Estimates for ideal, clean interfaces

P63/mmc V2GaC(0001) on I-42d CuAlS2(110) | surrogate r²SCAN+rVV10 (remark: this method failed a lab check: work of separation) | interfacial work of separation 2.7 J m-2
rhombohedral CaCN2 (01-12) covered by hexagonal Be (0001) | surrogate r²SCAN+rVV10 (remark: this method failed a lab check: work of separation) | interfacial work of separation 0.7 J m-2
Fm-3m TaC(100) on Pm-3m LaCd(110) | surrogate r²SCAN+rVV10 | interfacial work of separation 1.9 J m-2
Cmcm Hf3AlN(021) on Pmn21 Cu2MgSiSe4(010) | surrogate r²SCAN+rVV10 (remark: this method failed a lab check: work of separation) | interfacial work of separation 1.9 J m-2
monoclinic Co2Al9 (001) covered by cubic LaNi2 (111) | surrogate r²SCAN+rVV10 | interfacial work of separation 2.5 J m-2
Nb(110) on TiSi-ended Ti5Si3(10−11) (Mn5Si3 structure) | surrogate r²SCAN+rVV10 (remark: this method has passed no lab check, and failed one on pairs that react) | interfacial work of separation 3.7 J m-2
Pnma LaGaO3(110) on C2/c Ta2O5(100) | surrogate r²SCAN+rVV10 | interfacial work of separation 1.7 J m-2
rhombohedral RbLuSe2 (10-14) covered by hexagonal MoTe2 (0001) | surrogate r²SCAN+rVV10 | interfacial work of separation 0.3 J m-2
tetragonal Cu2ZnSiTe4 (110) covered by cubic SrF2 (110) | surrogate r²SCAN+rVV10 | interfacial work of separation 0.5 J m-2
P63/mmc Ti2InN(0001) on Cmc21 ZrGeTe4(010) | surrogate r²SCAN+rVV10 (remark: this method failed a lab check: work of separation) | interfacial work of separation 2.6 J m-2
orthorhombic Bi2SiO5 (110) covered by tetragonal Mo2B (001) | surrogate r²SCAN+rVV10 (remark: this method failed a lab check: work of separation) | interfacial work of separation 2.3 J m-2
rhombohedral KNdTe2 (10-14) covered by cubic Cu3NbSe4 (110) | surrogate r²SCAN+rVV10 | interfacial work of separation 0.6 J m-2
cubic AgCl (100) covered by cubic HfRu (111) | surrogate r²SCAN+rVV10 (remark: this method failed a lab check: work of separation) | interfacial work of separation 2.3 J m-2
orthorhombic LaGaO3 (110) covered by cubic LaCd (110) | surrogate r²SCAN+rVV10 (remark: this method failed a lab check: work of separation) | interfacial work of separation 2.1 J m-2
α-GaGeTe (0001) covered by B2 HoRh (100) | surrogate r²SCAN+rVV10 (remark: this method failed a lab check: work of separation) | interfacial work of separation 1.6 J m-2
tetragonal CuGaSe2 (110) covered by β-ZrMo2O8 (001) | surrogate r²SCAN+rVV10 | interfacial work of separation 0.5 J m-2